Estimates for ideal, clean interfaces

orthorhombic strontium zirconate (001) with a B1 lithium hydride (100) overlayer was studied in ML-r²SCAN+rVV10, where its work of separation equals 0.71 J/m².

tetragonal indium sulfide (001) with a tetragonal zirconium monosulfide (001) overlayer was studied in ML-r²SCAN+rVV10 (remark: this method failed a lab check: work of separation), where its work of separation equals 0.47 J/m².

trigonal CaMg$_{2}$Sb$_{2}$(0001) with an orthorhombic TlAgTe(100) overlayer was studied in ML-r²SCAN+rVV10, where its work of separation equals 0.67 J/m².

Ccce AuSn4(110) on I4/mmm Rb2HgO2(001) was studied in ML-r²SCAN+rVV10 (remark: this method failed a lab check: work of separation), where its work of separation equals 0.27 J/m².